Formula; Space group; Case; Method; Remark; Result
non-crystalline Ga4S65Se12Si19; -; -; ML-r2SCAN+D3; a learned potential made the glass; estimated E_g excluding tail states 2.30 eV
Bi2Te3 monolayer contacted by ZrTe2; -; -; ML-r2SCAN+rVV10; -; ideal work of separation (unrelaxed) 0.25 J/m2
YGaSn2; P4/mmm; -; ML-r2SCAN meta-GGA; -; plasma energy 6.83 eV
V8Ga2P; C2/m; -; ML-r2SCAN meta-GGA; -; K_0 157 GPa
ZnGeO3; R3c; Sc_Zn; ML-HSE06 hybrid DFT; further charges may be stable; (+/0) charge transition level above the VBM 3.67 eV
Sn(100) deposited on LaOBr(001); -; -; ML-r2SCAN+rVV10 with HSE06 band edges; -; n-type barrier height 1.50 eV
non-crystalline Ga6S31Sn11Te52; -; -; ML-r2SCAN+rVV10; a learned potential made the glass; volumetric mass density 4.96 g cm⁻³
fcc Al(111) on wolframite NiWO4(010); -; -; ML-r2SCAN+rVV10 with HSE06 band edges; this method failed a lab check; n-type barrier height 0.47 eV